ML-DFT-r2SCAN gives amorphous Nb70P18Fe5C7 (remark: a learned potential made the glass; the modulus is about 15% above a fully relaxed glass's) a Young's modulus of 165 GPa.

ML-HSE06+D3 gives orthorhombic AcSbOS2 in Pnma an estimated band gap of 1.78 eV.